ML-r2SCAN gives Ba4LaMg5 (P4/mmm, tetragonal) a reflectance (633 nm) of 50 %.